Estimates, from a fitted model

Columns: ML-estimated room-temperature thermal conductivity [W/(cm K)]; ML-estimated highest phonon frequency [wavenumbers]; ML-estimated average atomic volume [Å³]
LiEuO2 is 0.0483 536 12.5
MnMoF6 is 0.0260 619 14.4
SrSiAs2 is 0.0355 431 25
Sb3BrO4 is 0.0150 648 19.2
La4Si3 is 0.0119 289 28
Ga2O7Pt2 is 0.168 751 10.3
Cd0.9Be0.1GeP2 is 0.075 468 22
InSnTe3 is 0.0056 196 33